Calculated results with some random noise added

We ran approximate HSE06 on zinc on the gallium site paired with iron on the gallium site in wurtzite GaN [P6_3mc] and found that its binding energy of the complex for Fermi energy at the valence band edge (> 0 is attractive) is 0.29 eV.
We ran approximate HSE06 on lithium at an interstitial site paired with scandium on the hafnium site in monoclinic HfO2 (remark: some electrons of Sc_Hf–Li_i(-1) may be the host's own) and found that its binding energy of the complex for Sc_Hf^{-} + Li_i^{0} → (Sc_Hf–Li_i)^{-} (> 0 is attractive) is 0.07 eV.
We ran approximate HSE06 on carbon on the oxygen site paired with carbon on the oxygen site in bixbyite In2O3 [Ia-3] (remark: a level of C_O–C_O may be missing) and found that its binding energy of the complex for C_O^{2+} + C_O^{2+} → (C_O–C_O)^{4+} (> 0 is attractive) is 3.2 eV.
When magnesium on the gallium site paired with carbon on the oxygen site in monoclinic Ga2O3 is calculated with approximate HSE06 (remark: the host may rearrange around C_O–Mg_Ga(+3)), the binding energy of the complex for C_O^{4+} + Mg_Ga^{-} → (C_O–Mg_Ga)^{3+} (> 0 is attractive) is 0.91 eV.
When arsenic on the silicon site paired with aluminum on the silicon site in 4H-SiC is calculated with approximate HSE06, the binding energy of the complex for Fermi energy at the valence band edge (> 0 is attractive) is 0.06 eV.